compound, symmetry, system, theory, remark, result
CaB₂S₄, Pbcn, -, ML-r2SCAN, -, maximum phonon frequency 972 cm⁻¹
Al₂ZnSb₂Te₅Se₂, I4̄, -, ML-r2SCAN and r2SCAN+rVV10, -, reflectance in the transparent region below the gap 0.28
Gd₂Ta₂O₇I₂, C2/m, -, ML-r2SCAN, -, magnetic moment 0.00 μB per atom
Fr₂Rb₂Sb₈S₁₁O₁₁, Cc, at 300 K, ML-r2SCAN, -, lattice thermal conductivity 0.4 W m⁻¹ K⁻¹
intermetallic V₂Pd₂Pt, R3̄m, -, ML-r2SCAN, -, density of states at the Fermi energy 0.8 per eV per atom
Cu₃Au (111)–WB (112) interface, -, -, ML-r2SCAN+rVV10, this method failed a lab check, contact angle (CA) 20 degrees
MnWSiO6, Pc, -, ML-r2SCAN+U, -, estimated energy gap including spin-orbit interaction 1.6 eV
cesium vanadium iodide Cs₃V₂I₈, R3̄m, -, ML-r2SCAN+U+rVV10, -, spin polarization ratio at the Fermi level 100 %
MnAlGeO5, Pnnm, -, ML-r2SCANh, -, maximum magnetic moment on an individual atom 3.3 μ_B
intermetallic RhIrAl₄, C2/m, -, ML-r2SCAN, -, cohesive energy 5.3 eV per atom
Ca2SnS4, Pnma, "S on Sn's site, in the growth that favours it most", ML-r2SCAN with HSE06 band edges, further charges may be stable, formation energy at the VBM for charge state -1 4.1 eV
Ti4Pt7Si6, Im-3m, -, ML-r2SCAN, -, R at λ = 650 nm 52 %
niobium telluride NbTe₃, P2₁/m, -, ML-r2SCAN+rVV10, -, "abs. cross section per particle volume (small sphere in water, 700–1350 nm) 5.3 μm²/μm³"
intermetallic RhYIn₂, Fm3̄m, -, ML-r2SCAN, -, imaginary part of the dielectric function at 633 nm 19
CaCuTeF(102) surface, P4/nmm, -, ML-r2SCAN, -, position of filled surface states above the valence band edge 0.47 eV
MnAl2CrAs4Rh10, R-3m, -, ML-r2SCAN, -, "abs. cross section per particle volume (small sphere in water, 400–700 nm) 13 μm²/μm³"